The following values are all machine-learning estimates of the named functional's results, rather than calculations or measurements. Some random noise has been added.

As for F on the Si sublattice next to N at a site normally held by Si in SiGe, the pairing energy (isolated neutral defects minus neutral pair, positive if bound) with surrogate HSE06 comes out at 0.74 eV.
Going by surrogate HSE06, the interstitial binding energy (relative to the existing neutral cluster and a distant neutral interstitial, positive if bound) for silicon containing interstitial Pd attached to a cluster of three Te substituted next to a vacancy should be about 1.72 eV.
Note that the surrogate HSE06 pairing energy (isolated neutral defects minus neutral pair, positive if bound) for an interstitial W atom immediately neighbouring a single Sc atom replacing Si in SiGe is 1.6 eV.
At the surrogate HSE06 level, the pairwise binding energy for one Ca atom in place of a host Ge atom directly beside interstitial Li in SiGe (F-43m) (remark: all defects neutral) is 2.00 eV.
For reference, the surrogate HSE06 pair stabilization energy (energy saved by combining two neutral defects into a neutral complex) for Cr substituting for Si adjacent to the Sb-on-Si substitution in silicon is 1.98 eV.
System: Si on the Ge sublattice with the Ga_Ge substitutional defect as its nearest neighbour in Ge (Fd-3m); functional: surrogate HSE06; neutral-pair binding energy (positive when the pair is more stable than its separate neutral parts): about 0.3 eV.
System: interstitial Zn attached to the P2V cluster in germanium (remark: all defects neutral); functional: surrogate HSE06; incremental interstitial binding energy: 4.58 eV.
The surrogate HSE06 value of the interstitial trapping energy (energy before capture minus energy after, neutral charge states throughout) for a single Mo interstitial held at a vacancy whose nearest neighbours include two Ga in silicon is 1.87 eV.
The surrogate HSE06 prediction for the binding energy (drop in energy from two distant neutral defects to one neutral pair) of F on the Si sublattice next to substitutional N on the Si site in SiGe (F-43m) is 1.13 eV.
